Surrogate-model predictions

ML-r2SCAN+rVV10 gives LaGaO3 (100) deposited on Sr3V2O8 (01-12) a W_sep of 1.53 J m⁻². ML-r2SCAN+rVV10 gives TaN (10-11) [P-62m] deposited on ZrSi2 (001) a W_sep of 2.86 J m⁻². ML-r2SCAN+rVV10 gives NbAs (101) deposited on MoC (10-10) a W_sep of 3.46 J m⁻². ML-r2SCAN+rVV10 gives TiRu (100) deposited on PbCl2 (100) (remark: this method failed a lab check: work of separation) a W_sep of 1.78 J m⁻². ML-r2SCAN+rVV10 predicts that BaSiF6 (10-10) deposited on Ba2ZrS4 (001) has a W_sep of 0.44 J m⁻². ML-r2SCAN+rVV10 gives Pm-3m ScPt3(110) on Pmmn Cu3Ge(001) a W_sep of 3.46 J m⁻². ML-r2SCAN+rVV10 predicts that Pm-3m CoAl(110) on Pm-3m SrMg(110) has a W_sep of 2.11 J m⁻². ML-r2SCAN+rVV10 gives Rh (100) deposited on AlAs (111)B (remark: this method failed a lab check: work of separation) a W_sep of 3.76 J m⁻².